Output of a DFT surrogate for materials that may not exist (not first-principles results):

the Hf-Mn-Fe-Co compound HfMnFeCo6 (Imma) was studied in ML-DFT (r2SCAN), where its mean interband ε2 from 800 to 2500 nm equals 49.0.
Within ML-DFT (r2SCAN), the beryllium gadolinium aluminum silicide BeGdAl2Si2 (Amm2) is found to have a mean interband ε2 from 800 to 2500 nm of 31.5.
the tantalum indium silicide Ta2InSi2 (C2/m) was studied in ML-DFT (r2SCAN), where its mean interband ε2 from 800 to 2500 nm equals 28.5.
the hafnium thallium telluride Hf5Tl2Te2 (I4/mmm) was studied in ML-r2SCAN+rVV10, where its mean interband ε2 from 800 to 2500 nm equals 26.7.
Within ML-DFT (r2SCAN), the Y-Sc compound YSc3 (Cmcm) is found to have a mean interband ε2 from 800 to 2500 nm of 25.3.
Within ML-DFT (r2SCAN), SrNiIrGa (R3m) is found to have a mean interband ε2 from 800 to 2500 nm of 22.6.
Sc4PtAu3 (Pmmm) was studied in ML-DFT (r2SCAN), where its mean interband ε2 from 800 to 2500 nm equals 14.4.
Within ML-DFT (r2SCAN), the lanthanum ruthenium silicide La2RuSi (P2_1/m) is found to have a mean interband ε2 from 800 to 2500 nm of 34.5.
Within ML-DFT (r2SCAN), CaTi3Zr3N8 (R-3m) is found to have a mean interband ε2 from 800 to 2500 nm of 3.4.
Within ML-DFT (r2SCAN), the zirconium bismuth phosphide Zr2BiP (P6_3/mmc) is found to have a mean interband ε2 from 800 to 2500 nm of 35.0.
Within ML-DFT (r2SCAN), the strontium platinum antimonide Sr3Pt2Sb4 (C2/m) is found to have a mean interband ε2 from 800 to 2500 nm of 18.8.
Within ML-DFT (r2SCAN), LaMg2Si (P4/nmm) is found to have a mean interband ε2 from 800 to 2500 nm of 29.5.
Ba3SrP2Au6 (I-4m2) was studied in ML-DFT (r2SCAN), where its mean interband ε2 from 800 to 2500 nm equals 11.6.
BiSn4SO2 (P2/m) was studied in ML-r2SCAN+rVV10, where its mean interband ε2 from 800 to 2500 nm equals 22.0.
Ca3P6Pb7C5 (Pm) was studied in ML-DFT (r2SCAN), where its mean interband ε2 from 800 to 2500 nm equals 8.1.
Within ML-DFT (r2SCAN), the Ga-Zn compound Ga8Zn (I4/mmm) is found to have a mean interband ε2 from 800 to 2500 nm of 68.8.